* NiPd6Cu (space group C2/m): ML-r2SCAN interband ε2 (2 eV) 18.8
* Te5MoMn4 (space group P4/mmm): ML-r2SCAN interband ε2 (2 eV) 12.0
* intermetallic LaPtAu₄ (space group Pmma, #51): ML-r2SCAN interband ε2 (2 eV) 15.8
* Cr₃S₈Sb (space group P2₁/m, #11): ML-r2SCAN interband ε2 (2 eV) 5.62
* TiPd4Ge2Sn (space group Pmc21): ML-r2SCAN interband ε2 (2 eV) 23.9
* La4In3Sn (space group I4/mmm): ML-r2SCAN interband ε2 (2 eV) 19.9
* intermetallic Rh₇Sn₃ (space group C2/m, #12): ML-r2SCAN interband ε2 (2 eV) 30.8
* Cu₄GeInRu₂Sc₆ (space group P3m1, #156): ML-r2SCAN interband ε2 (2 eV) 17.8
* BaAlAuBiSb (space group P21/m): ML-r2SCAN+rVV10 interband ε2 (2 eV) 16.8
* Ni₂Si₃Zr (space group Cmmm, #65): ML-r2SCAN interband ε2 (2 eV) 21.5
* intermetallic CaMg₂Au₂ (space group I4/mmm, #139): ML-r2SCAN interband ε2 (2 eV) 10.4
* niobium rhodium silicide (NbRh₅Si) (space group P4/mmm, #123): ML-r2SCAN interband ε2 (2 eV) 24.5
* intermetallic SmAuZn₂ (space group Cmcm, #63): ML-r2SCAN interband ε2 (2 eV) 19.8
* intermetallic Rh₂Sn₃ (space group P6₃/mmc, #194): ML-r2SCAN interband ε2 (2 eV) 16.4
* intermetallic Rh₈Zn₂Al (space group C2/m, #12): ML-r2SCAN interband ε2 (2 eV) 33.1
* intermetallic Mg₃MoPt₄ (space group P4/mmm, #123): ML-r2SCAN interband ε2 (2 eV) 21.0